Properties predicted by machine learning for possibly hypothetical materials

With ML-r2SCAN, we obtain for La4Ag3Cu (Pmm2) a plasma frequency of 3.1 eV.
Calculations on Be$_{7}$Co$_{2}$P$_{11}$Zr$_{16}$ (R3) with ML-r2SCAN yield a plasma frequency of 1.9 eV.
With ML-r2SCAN, we obtain for Ag$_{2}$NbO$_{3}$ (P2$_{1}$/c) a plasma frequency of 2.9 eV.
Calculations on Ba3In16Ga15Ag13 (P-1) with ML-r2SCAN yield a plasma frequency of 3.7 eV.
With ML-r2SCAN, we obtain for Ag$_{3}$Cr (P4/nmm) a plasma frequency of 5.2 eV.
With ML-r2SCAN, we obtain for Ga5Co (Cm) a plasma frequency of 4.5 eV.
Calculations on Y3NbIn7Cu4Pd9 (P4mm) with ML-r2SCAN yield a plasma frequency of 3.8 eV.
With ML-r2SCAN, we obtain for Au$_{4}$Sc$_{3}$ (I4/mmm) a plasma frequency of 3.7 eV.
With ML-r2SCAN, we obtain for ZnCuSnGe24Pt17 (P2/m) a plasma frequency of 3.5 eV.
Calculations on S$_{6}$SbSi$_{2}$Sr$_{12}$ (R3m) with ML-r²SCAN+rVV10 yield a plasma frequency of 0.7 eV.
Calculations on As$_{2}$CoNi$_{3}$ (Ibam) with ML-r2SCAN yield a plasma frequency of 3.5 eV.
Calculations on CuRu$_{63}$ (Fmm2) with ML-r2SCAN yield a plasma frequency of 5.5 eV.
With ML-r2SCAN, we obtain for B$_{2}$CCo$_{2}$NY$_{2}$ (P4mm) a plasma frequency of 3.1 eV.
With ML-r2SCAN, we obtain for Au$_{8}$Bi$_{3}$Ge$_{3}$ (C2/m) a plasma frequency of 4.4 eV.
With ML-r2SCAN, we obtain for Al$_{2}$Co$_{3}$Fe$_{5}$Ti$_{2}$ (P$\bar{4}$2c) a plasma frequency of 3.1 eV.
Calculations on Ag$_{2}$IrSc$_{4}$ (R$\bar{3}$m) with ML-r2SCAN yield a plasma frequency of 2.8 eV.
With ML-r2SCAN, we obtain for MoSbZr (P4/nmm) a plasma frequency of 3.5 eV.
Calculations on MnTaTi (Imma) with ML-r2SCAN yield a plasma frequency of 3.2 eV.
Calculations on Ag$_{2}$B$_{6}$GaSn$_{2}$ (C2/m) with ML-r2SCAN yield a plasma frequency of 4.6 eV.
With ML-r2SCAN, we obtain for Ge$_{4}$Ni$_{2}$Sr$_{3}$ (C2/m) a plasma frequency of 3.2 eV.
Calculations on AgAu$_{4}$BaSb$_{5}$Zr$_{3}$ (P1) with ML-r²SCAN+rVV10 yield a plasma frequency of 1.8 eV.
Calculations on LaO$_{3}$SnSr (P$\bar{6}$2m) with ML-r2SCAN yield a plasma frequency of 3.0 eV.
Calculations on Al$_{4}$Ba$_{2}$In$_{3}$Zn (P$\bar{4}$m2) with ML-r2SCAN yield a plasma frequency of 3.6 eV.
With ML-r2SCAN, we obtain for Au$_{2}$CaZn$_{3}$ (P6/mmm) a plasma frequency of 6.6 eV.